Calculated results with some random noise added

approximate HSE06 run on baddeleyite-type HfO2, Sc–Ti complex (ScHf–TiHf) finished: acceptor ionization energy (0/-1) = 0.16 eV
approximate HSE06 run on 4H-SiC (P6_3mc), F–F complex (F(i)–F(i)) finished: (0/-2) CTL above the VBM = 2.38 eV
approximate HSE06 run on diamond cubic Si (Fd-3m), interstitial Fe finished: (+1/0) CTL above the VBM = 0.63 eV
approximate HSE06 run on α-Al2O3, Ga–N complex (GaAl–NO) finished: (+1/0) CTL above the VBM = 0.98 eV